Surrogate-model predictions

- ferroelectric orthorhombic HfO2, Sc_Hf-Si_Hf complex: ML-estimated HSE06 (remark: shallow levels aren't counted) energy of the -2/-3 transition above the valence band top 5.23 eV